Ni9NbSc2 (space group P4/mmm, no. 123); ML-r²SCAN; absorptive part of the interband relative permittivity at 0.75 eV: 12
InMg4Y5 (space group P3m1, no. 156); ML-r²SCAN; absorptive part of the interband relative permittivity at 0.75 eV: 31
Sr4As3 (space group I-43d, no. 220); ML-r2SCAN+rVV10; absorptive part of the interband relative permittivity at 0.75 eV: 12
SnY4PoSe2 (space group P2/m, no. 10); ML-r2SCAN+rVV10; absorptive part of the interband relative permittivity at 0.75 eV: 10
W2Pt5 (space group I4/mmm, no. 139); ML-r²SCAN; absorptive part of the interband relative permittivity at 0.75 eV: 62
ReMn2 (space group Cmcm, no. 63); ML-r²SCAN; absorptive part of the interband relative permittivity at 0.75 eV: 49
Al2SrSi2 (space group I4/mmm, no. 139); ML-r²SCAN; absorptive part of the interband relative permittivity at 0.75 eV: 6
Ga4AuZn3Yb2 (space group P-4m2, no. 115); ML-r²SCAN; absorptive part of the interband relative permittivity at 0.75 eV: 51
Al20Rh2Sc (space group Fd-3m, no. 227); ML-r²SCAN; absorptive part of the interband relative permittivity at 0.75 eV: 118
Ag3PdSc4 (space group Pmm2, no. 25); ML-r²SCAN; absorptive part of the interband relative permittivity at 0.75 eV: 50
MnBaN3 (space group Cmcm, no. 63); ML-r²SCAN; absorptive part of the interband relative permittivity at 0.75 eV: 14
La2PdAu3Sn4 (space group P-4m2); ML-r²SCAN; absorptive part of the interband relative permittivity at 0.75 eV: 31